## Cs2LiGaF6 (P-1)
ML-r²SCAN shifted to the HSE06 gap with spin–orbit coupling results
index of refraction n for 589 nm light: 1.51

## ScTiPb2 (P63/mmc)
ML-r2SCAN results
interband imaginary permittivity ε″ at 2 eV: 21.1

## Zn2Cd3TeSe4 (Imm2, orthorhombic)
ML-r²SCAN+rVV10 and r²SCAN results
stiffness matrix element C11: 91 GPa

## NiSrLaAs2 (I-4m2, tetragonal)
ML-r2SCAN results
ρ0 × λ: 32.2 ×10⁻¹⁶ Ω m²